Surrogate-model predictions for possibly hypothetical materials (not first-principles results)

ML-r²SCAN+rVV10 run on tetragonal BaS5Si2 (space group I-42m) finished: electron effective mass m* = 0.9 m_e
ML-r2SCAN run on trigonal Al7Au2N7 (space group P3m1) finished: formation energy per atom = -1.3 eV per atom
ML-r2SCAN run on 49.7ZrO2-17.2Ta2O5-22.9SiO2-10.2Sc2O3 glass (mol%) (remark: a learned potential made the glass) finished: static dielectric constant = 17
ML-r²SCAN+rVV10 run on monoclinic Br2ISc (space group C2/m) finished: electron effective mass m* = 2.2 m_e
ML-r²SCAN with HSE06 band edges run on AuGa/O-terminated diamond (001) (remark: this method failed a lab check) finished: Schottky barrier to the conduction band = 3.4 eV
ML-r²SCAN+rVV10 run on monolayer ZrSe3 on Cu3Au(111) finished: unrelaxed W_sep = 1.3 J/m2
an ML model of the study of a defect (r²SCAN, against HSE06's band edges) run on orthorhombic Mg3O8V2 (space group Cmce), Ge-on-vanadium substitution (Ge_{V}) (remark: further charges may be stable) finished: E_f(defect) at EF = (EV + EC)/2 for the most favorable chemical potentials = 1.0 eV
ML-r²SCAN+U+rVV10 run on monoclinic Br8CeLaMo (space group P21/m) finished: electron effective mass m* = 38 m_e
ML-r2SCAN run on ZrO2/Pd3Mo interface, with 7 O/nm² at the interface (remark: a learned potential made the glass) finished: rigid work of separation = 2.6 J/m2
ML-r²SCAN+rVV10 with HSE06 band edges run on Sn (100)/spinel-structured ZnAl2O4 (001) interface finished: Schottky barrier to the conduction band = 2.5 eV
ML-HSE06 run on (001)-oriented monoclinic PRbS4Sn surface (space group P21), from the bulk band edges finished: VBM depth below vacuum = 4.9 eV
ML-r²SCAN+rVV10 with HSE06 band edges run on Pnma Ni2Si (001)/Pnma SrCaSi (001) (remark: this method failed a lab check) finished: Schottky barrier to the conduction band = 0.6 eV